ML-r2SCAN predicts that In$_5$O$_5$Cl (space group #11) has a K$_0$ of 62 GPa. ML-r2SCAN gives Ba5LaAg6 (space group Cmmm) a bare plasma frequency ω$_{pl}$ of 3.6 eV. ML-r2SCAN predicts that C6H12CoN8O8 (space group P-1) has a direction-averaged phonon thermal conductivity of the isotopically pure crystal at room temperature from the Boltzmann transport equation with r2SCAN of 1.9 W m⁻¹ K⁻¹. ML-r2SCAN gives an YIr$_2$ contact on ZnS (001) an energy per unit interface area of -0.1 J m⁻². ML-r2SCAN with HSE06's shift predicts that amorphous Ge66Al34 oxide (remark: a learned potential made the glass; this method failed a lab check) has an estimated optical band gap (Tauc) of 4.5 eV. ML-r2SCAN with HSE06 band edges gives a Sc$_5$Si$_3$ contact on GaN (10$\bar{1}$0) (remark: this method failed a lab check) an n-type SBH of 0.7 eV. ML-HSE06 with spin-orbit coupling where it matters, averaged at 300 K, over all directions gives LaGaN$_2$ (space group #129) a direction-averaged hole mass from HSE06 of 0.8 m0. ML-r2SCAN gives a largely disordered Cr$_3$Zr/a-Al$_2$O$_3$ stack (remark: a learned potential made the glass) an unrelaxed interfacial separation energy per unit area of 3.8 J m⁻². ML-r2SCAN predicts that Cu4BeSb3 (space group P4/mmm) has a formation energy from the elements of 0.1 eV atom⁻¹. ML-HSE06 predicts that Ti$_2$ON$_2$ (space group #45) has a formation energy from the elements of -2.0 eV atom⁻¹. ML-HSE06 with spin–orbit coupling predicts that In0.1875Al0.8125As0.875Sb0.125/GaAs0.5625P0.4375 on GaAs(001) (remark: this method failed a lab check) has a conduction-band offset (GaAs$_{0.5625}$P$_{0.4375}$ minus In$_{0.1875}$Al$_{0.8125}$As$_{0.875}$Sb$_{0.125}$) of 0.1 eV. ML-r2SCAN predicts that Cs$_3$H$_2$ (space group #167) has a formation energy from the elements of -0.1 eV atom⁻¹.